{"compound": "Si0.51Al0.39Ca0.1O1.304N0.267 glass", "method": "ML-r2SCAN meta-GGA", "remark": "a learned potential made the glass", "static dielectric constant": 7.16}
{"compound": "amorphous In71Y29 oxynitride with 50% N", "method": "ML-r2SCAN meta-GGA", "remark": "a learned potential made the glass", "static dielectric constant": 19.8}
{"compound": "amorphous Si52Al34B14 oxide", "method": "ML-r2SCAN meta-GGA", "remark": "a learned potential made the glass", "static dielectric constant": 4.76}
{"compound": "Ge33Si40S27 glass", "method": "ML-r2SCAN meta-GGA", "remark": "a learned potential made the glass", "static dielectric constant": 14.2}
{"compound": "amorphous Al91La9 oxide", "method": "ML-r2SCAN meta-GGA", "remark": "a learned potential made the glass", "static dielectric constant": 10.1}
{"compound": "(SiO2)0.72(TiO2)0.222(Na2O)0.058 glass", "method": "ML-r2SCAN meta-GGA", "remark": "a learned potential made the glass", "static dielectric constant": 6.09}
{"compound": "Si63P14Te10Se13 glass", "method": "ML-r2SCAN meta-GGA", "remark": "a learned potential made the glass", "static dielectric constant": 12.7}
{"compound": "(ZrO2)0.53(ZnO)0.37(BaO)0.1 glass", "method": "ML-r2SCAN meta-GGA", "remark": "a learned potential made the glass", "static dielectric constant": 19.3}
{"compound": "(TiO2)0.527(GeO2)0.398(La2O3)0.075 glass", "method": "ML-r2SCAN meta-GGA", "remark": "a learned potential made the glass", "static dielectric constant": 17.4}
{"compound": "(Al2O3)0.321(SiO2)0.571(B2O3)0.107 glass", "method": "ML-r2SCAN meta-GGA", "remark": "a learned potential made the glass", "static dielectric constant": 5.32}
{"compound": "Ge8As83Sb9 glass", "method": "ML-r2SCAN meta-GGA", "remark": "a learned potential made the glass", "static dielectric constant": 18.7}
{"compound": "amorphous Nb49Pb22Ti15Si14 oxide", "method": "ML-r2SCAN meta-GGA", "remark": "a learned potential made the glass", "static dielectric constant": 20.4}
{"compound": "(Nb2O5)0.487(La2O3)0.193(TiO2)0.185(SiO2)0.134 glass", "method": "ML-r2SCAN meta-GGA", "remark": "a learned potential made the glass", "static dielectric constant": 21.7}
{"compound": "(Al2O3)0.28(HfO2)0.493(ZrO2)0.173(Sc2O3)0.053 glass", "method": "ML-r2SCAN meta-GGA", "remark": "a learned potential made the glass", "static dielectric constant": 15.5}
{"compound": "(Na2O)0.76(Ga2O3)0.24 glass", "method": "ML-r2SCAN meta-GGA", "remark": "a learned potential made the glass", "static dielectric constant": 9.0}
{"compound": "(SiO2)0.684(K2O)0.145(Na2O)0.105(P2O5)0.066 glass", "method": "ML-r2SCAN meta-GGA", "remark": "a learned potential made the glass", "static dielectric constant": 5.54}
{"compound": "(SiO2)0.895(P2O5)0.083(Al2O3)0.022 glass", "method": "ML-r2SCAN meta-GGA", "remark": "a learned potential made the glass", "static dielectric constant": 3.96}
{"compound": "glassy zinc aluminum tungsten indium oxide (Al/(Zn+Al+W+In) = 0.15, W/(Zn+Al+W+In) = 0.14, In/(Zn+Al+W+In) = 0.09)", "method": "ML-r2SCAN meta-GGA", "remark": "a learned potential made the glass", "static dielectric constant": 13.4}
{"compound": "amorphous In56Hf44 oxide", "method": "ML-r2SCAN meta-GGA", "remark": "a learned potential made the glass", "static dielectric constant": 17.7}
{"compound": "(Ga2O3)0.408(GeO2)0.493(HfO2)0.099 glass", "method": "ML-r2SCAN meta-GGA", "remark": "a learned potential made the glass", "static dielectric constant": 10.6}
{"compound": "(Al2O3)0.93(Nb2O5)0.07 glass", "method": "ML-r2SCAN meta-GGA", "remark": "a learned potential made the glass", "static dielectric constant": 9.5}
{"compound": "amorphous Fe82Nb13Ta5 oxide", "method": "ML-r2SCAN meta-GGA", "remark": "a learned potential made the glass", "static dielectric constant": 17.8}
{"compound": "amorphous Zn49Ga36W15 oxide", "method": "ML-r2SCAN meta-GGA", "remark": "a learned potential made the glass", "static dielectric constant": 12.5}
{"compound": "(Al2O3)0.575(TiO2)0.425 glass", "method": "ML-r2SCAN meta-GGA", "remark": "a learned potential made the glass", "static dielectric constant": 12.8}
{"compound": "amorphous Hf52Si36Ti12 oxide", "method": "ML-r2SCAN meta-GGA", "remark": "a learned potential made the glass", "static dielectric constant": 12.0}
{"compound": "Ge0.48Sr0.37P0.15O1.304N0.267 glass", "method": "ML-r2SCAN meta-GGA", "remark": "a learned potential made the glass", "static dielectric constant": 10.2}
{"compound": "(In2O3)0.389(SiO2)0.403(SnO2)0.139(WO3)0.069 glass", "method": "ML-r2SCAN meta-GGA", "remark": "a learned potential made the glass", "static dielectric constant": 11.9}
{"compound": "(ZnO)0.609(La2O3)0.149(HfO2)0.241 glass", "method": "ML-r2SCAN meta-GGA", "remark": "a learned potential made the glass", "static dielectric constant": 18.6}
{"compound": "B0.54Si0.46O0.76N0.647 glass", "method": "ML-r2SCAN meta-GGA", "remark": "a learned potential made the glass", "static dielectric constant": 4.79}
{"compound": "Al14B35N11H40 glass (ρ = 1.889 g/cm³)", "method": "ML-r2SCAN meta-GGA", "remark": "a learned potential made the glass", "static dielectric constant": 7.8}
{"compound": "amorphous P22Al10Te35Se33", "method": "ML-r2SCAN meta-GGA", "remark": "a learned potential made the glass", "static dielectric constant": 17.6}
{"compound": "(Al2O3)0.312(La2O3)0.25(SrO)0.438 glass", "method": "ML-r2SCAN meta-GGA", "remark": "a learned potential made the glass", "static dielectric constant": 15.2}